| formula | functional | remark | Vt shift [V] |
|---|---|---|---|
| amorphous SiO2–HfO2 dielectric stack incorporating a layer of Lu–U–O with cation fractions of 75% Lu and 25% U | ML-r²SCAN | a learned potential made the glass; this method failed a lab check; the HfO2 is largely crystalline | -0.138 |
| amorphous SiO2–HfO2 dielectric stack incorporating a layer of Yb–Mo–O with cation fractions of 75% Yb and 25% Mo | ML-r²SCAN | a learned potential made the glass; this method failed a lab check; the HfO2 is largely crystalline | -0.145 |
| amorphous SiO2–HfO2 dielectric stack incorporating a layer of Sc–B–O with cation fractions of 75% Sc and 25% B | ML-r²SCAN | a learned potential made the glass; this method failed a lab check; the HfO2 is largely crystalline | -0.127 |
| amorphous SiO2–HfO2 dielectric stack incorporating a layer of Dy–Nd–O with cation fractions of 50% Dy and 50% Nd | ML-r²SCAN | a learned potential made the glass; this method failed a lab check; the HfO2 is largely crystalline | -0.495 |
| amorphous SiO2–HfO2 dielectric stack incorporating a layer of Ba–Tm–O with cation fractions of 50% Ba and 50% Tm | ML-r²SCAN | a learned potential made the glass; this method failed a lab check; the HfO2 is largely crystalline | -0.888 |
| amorphous SiO2–HfO2 dielectric stack incorporating a layer of Bi–Sm–O with cation fractions of 50% Bi and 50% Sm | ML-r²SCAN | a learned potential made the glass; this method failed a lab check; the HfO2 is largely crystalline | -0.634 |
| amorphous SiO2–HfO2 dielectric stack incorporating a layer of Zr–Mo–O with cation fractions of 75% Zr and 25% Mo | ML-r²SCAN | a learned potential made the glass; this method failed a lab check; the HfO2 is largely crystalline | -0.143 |
| amorphous SiO2–HfO2 dielectric stack incorporating a layer of La–Ti–O with cation fractions of 75% La and 25% Ti | ML-r²SCAN | a learned potential made the glass; this method failed a lab check; the HfO2 is largely crystalline | -0.496 |
| amorphous SiO2–HfO2 dielectric stack incorporating a layer of Sn–Te–O with cation fractions of 50% Sn and 50% Te | ML-r²SCAN | a learned potential made the glass; this method failed a lab check; the HfO2 is largely crystalline | -0.415 |
| amorphous SiO2–HfO2 dielectric stack incorporating a layer of Y–Dy–O with cation fractions of 75% Y and 25% Dy | ML-r²SCAN | a learned potential made the glass; this method failed a lab check; the HfO2 is largely crystalline | -0.390 |
| amorphous SiO2–HfO2 dielectric stack incorporating a layer of U–Dy–O with cation fractions of 75% U and 25% Dy | ML-r²SCAN | a learned potential made the glass; this method failed a lab check; the HfO2 is largely crystalline | -0.186 |
| amorphous SiO2–HfO2 dielectric stack incorporating a layer of La–Sm–O with cation fractions of 50% La and 50% Sm | ML-r²SCAN | a learned potential made the glass; this method failed a lab check; the HfO2 is largely crystalline | -0.580 |